ML estimates for known or invented materials (not first-principles results):

compound & space group & method & formation energy [eV/atom] \\
\hline
AsBrK$_4$ & I4$_1$/amd & ML-r2SCAN+rVV10 & -0.96 \\